Rough figures, taken from calculations and perturbed at random

## monoclinic HfO₂, Sc–Ca complex (Sc_{Hf}–Ca_{Hf})
approximate HSE06 hybrid DFT results
remark: the host may rearrange around Ca_Hf–Sc_Hf(-1)
transition level below conduction band (-1/-3): 4.75 eV

## 4H-SiC [P6₃mc], S–P complex (S_{C}–P_{C})
approximate HSE06 hybrid DFT results
binding energy (positive if they attract) (P_C(+1) + S_C(+2) → P_C–S_C(+3)): -1.28 eV

## alpha-Al₂O₃ [R3̄c], Zr–Zr complex (Zr_{Al}–Zr_{Al})
approximate HSE06 hybrid DFT results
binding energy (positive if they attract) (Zr_Al(0) + Zr_Al(0) → Zr_Al–Zr_Al(0)): 1.3 eV